ML-DFT-r2SCAN gives MoTc2Ge [Fm-3m] an absorptive part of the interband relative permittivity at 3 eV of 33.2. ML-DFT-r2SCAN predicts that W$_4$Rh$_5$Zn intermetallic [P4/mmm, no. 123] has an absorptive part of the interband relative permittivity at 3 eV of 22.7. ML-DFT-r2SCAN predicts that RuAl$_2$Ga intermetallic [P2$_1$/m, no. 11] has an absorptive part of the interband relative permittivity at 3 eV of 15.7. ML-DFT-r2SCAN gives Mg$_2$CoAl$_8$ intermetallic [P4/mmm, no. 123] an absorptive part of the interband relative permittivity at 3 eV of 16.7. ML-DFT-r2SCAN predicts that MnPt$_5$Cr intermetallic [P4/mmm, no. 123] has an absorptive part of the interband relative permittivity at 3 eV of 17.4. ML-DFT-r2SCAN predicts that BaCaGa2Ag4Ru2 [Cm] has an absorptive part of the interband relative permittivity at 3 eV of 9.1. ML-r²SCAN+U gives Ba6Zn3Fe2OsRu3O24 [P4/nmm] an absorptive part of the interband relative permittivity at 3 eV of 5.00. ML-DFT-r2SCAN predicts that RhGa$_3$ intermetallic [Pmmm, no. 47] has an absorptive part of the interband relative permittivity at 3 eV of 18.8. ML-DFT-r2SCAN gives Ni$_2$TiZn intermetallic [P6$_3$/mmc, no. 194] an absorptive part of the interband relative permittivity at 3 eV of 18.9. ML-DFT-r2SCAN gives NbAu$_3$ intermetallic [Pmmn, no. 59] an absorptive part of the interband relative permittivity at 3 eV of 15.9. ML-DFT-r2SCAN gives Sr2CuAuP2 [P312] an absorptive part of the interband relative permittivity at 3 eV of 11.5. ML-DFT-r2SCAN predicts that SrAgGe$_2$ (strontium silver germanide) [Cmcm, no. 63] has an absorptive part of the interband relative permittivity at 3 eV of 11.4. ML-r²SCAN+rVV10 predicts that CuSbS [Pnma, no. 62] has an absorptive part of the interband relative permittivity at 3 eV of 12.4. ML-DFT-r2SCAN gives SrCaF$_2$Si$_4$ [Amm2, no. 38] an absorptive part of the interband relative permittivity at 3 eV of 11.0. ML-DFT-r2SCAN predicts that Ca$_2$BC$_2$ [I4/mmm, no. 139] has an absorptive part of the interband relative permittivity at 3 eV of 2.32. ML-DFT-r2SCAN gives CrGaAl intermetallic [P4$_2$/mmc, no. 131] an absorptive part of the interband relative permittivity at 3 eV of 18.6. ML-DFT-r2SCAN predicts that Hf$_2$Co$_3$PtAl$_2$ intermetallic [P$\bar{4}$m2, no. 115] has an absorptive part of the interband relative permittivity at 3 eV of 17.7. ML-DFT-r2SCAN predicts that LaBaCo2Ir2 [P4mm] has an absorptive part of the interband relative permittivity at 3 eV of 14.8. ML-DFT-r2SCAN gives FeSc6S4 [Cmcm] an absorptive part of the interband relative permittivity at 3 eV of 6.86. ML-DFT-r2SCAN predicts that MgSc$_2$Al$_2$In$_2$Rh$_4$ [P3m1, no. 156] has an absorptive part of the interband relative permittivity at 3 eV of 12.5. ML-DFT-r2SCAN gives Pd$_6$Br$_5$As [Immm, no. 71] an absorptive part of the interband relative permittivity at 3 eV of 7.33. ML-DFT-r2SCAN predicts that Y$_{13}$Ni$_2$Bi$_6$Te$_2$P$_6$ [Cm, no. 8] has an absorptive part of the interband relative permittivity at 3 eV of 11.5. ML-DFT-r2SCAN predicts that Cu$_{15}$PdAl$_4$ intermetallic [P4/mmm, no. 123] has an absorptive part of the interband relative permittivity at 3 eV of 9.0. ML-DFT-r2SCAN gives Rh7Pt2 [P-31m] an absorptive part of the interband relative permittivity at 3 eV of 14.2.